Surrogate-model predictions

the TiAl-terminated Ti3AlN(111) (antiperovskite structure)–Ag(001) interface was studied in ML-estimated r2SCAN+rVV10 (remark: this method has passed no lab check, and failed one on pairs that react), where its reversible work per unit area to separate the interface into two free surfaces equals 2.8 J m-2.
Within ML-estimated r2SCAN+rVV10, I-42m V3S(100) on Fd-3m ZrW2(110) is found to have a work per unit area to separate the interface into two free surfaces of 4.6 J m-2.
Pm-3m PdCu3(110) on P42/mnm TiO2(110) was studied in ML-estimated r2SCAN+rVV10 (remark: this method failed a lab check: work of separation), where its work per unit area to separate the interface into two free surfaces equals 1.1 J m-2.
Within ML-estimated r2SCAN+rVV10, cubic C(111) grown on SrMg2As2(0001) is found to have a work per unit area to separate the interface into two free surfaces of 1.9 J m-2.
Cmcm Pd3Te2(010) on Fm-3m Co2FeAl(110) was studied in ML-estimated r2SCAN+rVV10, where its work per unit area to separate the interface into two free surfaces equals 2.7 J m-2.
LaCuOS(102) grown on KH(110) was studied in ML-estimated r2SCAN+rVV10, where its work per unit area to separate the interface into two free surfaces equals 0.7 J m-2.
Within ML-estimated r2SCAN+rVV10, Sr2B2O5(100) grown on CuAlS2(101) is found to have a work per unit area to separate the interface into two free surfaces of 1.6 J m-2.
Within ML-estimated r2SCAN+rVV10, Li3Sb(110) grown on Si(110) is found to have a work per unit area to separate the interface into two free surfaces of 1.4 J m-2.